{"compound": "CeCuSbH", "space_group": "P-3m1", "method": "ML-DFT (r2SCAN)", "transport spin polarization P_t [%]": 38}
{"compound": "MnAlRhO6", "space_group": "P42nm", "method": "ML-r2SCAN+U", "transport spin polarization P_t [%]": 98}
{"compound": "Ta8Zn3Cu9Au4", "space_group": "R-3m", "method": "ML-DFT (r2SCAN)", "transport spin polarization P_t [%]": 4}
{"compound": "HfGa3Cu8Ni3Ag9", "space_group": "R3m", "method": "ML-DFT (r2SCAN)", "transport spin polarization P_t [%]": 11}
{"compound": "Ca2NiCu", "space_group": "R3m", "method": "ML-r2SCAN+rVV10", "transport spin polarization P_t [%]": 2}
{"compound": "Ir6CrPd", "space_group": "R-3m", "method": "ML-DFT (r2SCAN)", "transport spin polarization P_t [%]": 8}
{"compound": "Ir6CuPd", "space_group": "R-3m", "method": "ML-DFT (r2SCAN)", "transport spin polarization P_t [%]": 1}
{"compound": "ScCo2SiP", "space_group": "I4mm", "method": "ML-DFT (r2SCAN)", "transport spin polarization P_t [%]": 19}
{"compound": "CrV3Te6", "space_group": "P6322", "method": "ML-DFT (r2SCAN)", "transport spin polarization P_t [%]": 81}
{"compound": "VNi5Pd6", "space_group": "Cmmm", "method": "ML-DFT (r2SCAN)", "transport spin polarization P_t [%]": 24}
{"compound": "Dy6IrSe5", "space_group": "C2/m", "method": "ML-r2SCAN+rVV10", "remark": "4f moments left out", "transport spin polarization P_t [%]": -30}
{"compound": "Sc8NiRh3", "space_group": "P4/mmm", "method": "ML-DFT (r2SCAN)", "transport spin polarization P_t [%]": 9}
{"compound": "CaYMg4Ir2", "space_group": "P4mm", "method": "ML-DFT (r2SCAN)", "transport spin polarization P_t [%]": 9}
{"compound": "Ni2CoTe3", "space_group": "P21/m", "method": "ML-r2SCAN+rVV10", "transport spin polarization P_t [%]": 33}
{"compound": "Fe7Au5", "space_group": "P1", "method": "ML-DFT (r2SCAN)", "transport spin polarization P_t [%]": 75}
{"compound": "Y2Co4ZnAl", "space_group": "P-3m1", "method": "ML-DFT (r2SCAN)", "transport spin polarization P_t [%]": 51}
{"compound": "MnTi4S8", "space_group": "P63/mmc", "method": "ML-DFT (r2SCAN)", "transport spin polarization P_t [%]": -45}
{"compound": "MgMnRh2", "space_group": "Pnma", "method": "ML-DFT (r2SCAN)", "transport spin polarization P_t [%]": 6}
{"compound": "Ca16Sb3Ru4S", "space_group": "C2/c", "method": "ML-DFT (r2SCAN)", "transport spin polarization P_t [%]": -1}
{"compound": "Fe4IrMg5", "space_group": "C2/m", "method": "ML-DFT (r2SCAN)", "transport spin polarization P_t [%]": 60}
{"compound": "Ba2LaSn4Ir3O18", "space_group": "C2", "method": "ML-DFT (r2SCAN)", "transport spin polarization P_t [%]": -89}
{"compound": "Ti2RhIr3Zn2", "space_group": "P31m", "method": "ML-DFT (r2SCAN)", "transport spin polarization P_t [%]": 25}
{"compound": "NbMo2Ru9", "space_group": "R-3m", "method": "ML-DFT (r2SCAN)", "transport spin polarization P_t [%]": 2}
{"compound": "LiIr5S8", "space_group": "F-43m", "method": "ML-DFT (r2SCAN)", "transport spin polarization P_t [%]": 87}
{"compound": "CaYNi4", "space_group": "F-43m", "method": "ML-DFT (r2SCAN)", "transport spin polarization P_t [%]": -4}
{"compound": "MnPt12Sn3", "space_group": "P4/mmm", "method": "ML-DFT (r2SCAN)", "transport spin polarization P_t [%]": 14}
{"compound": "Sr3CaHf8Ta4Mn32", "space_group": "P-6m2", "method": "ML-DFT (r2SCAN)", "transport spin polarization P_t [%]": 14}
{"compound": "NiCoGe", "space_group": "Pnma", "method": "ML-DFT (r2SCAN)", "transport spin polarization P_t [%]": 36}
{"compound": "Ba2NiSbO6", "space_group": "P21/m", "method": "ML-r2SCAN+U", "transport spin polarization P_t [%]": 100}
{"compound": "Ca3TaGe3Ru2O18", "space_group": "P-3", "method": "ML-DFT (r2SCAN)", "transport spin polarization P_t [%]": 98}
{"compound": "Ru3Se3Zn", "space_group": "P63/m", "method": "ML-DFT (r2SCAN)", "transport spin polarization P_t [%]": 15}
{"compound": "Ni2Ge4Ru3Rh2", "space_group": "P2/m", "method": "ML-DFT (r2SCAN)", "transport spin polarization P_t [%]": 15}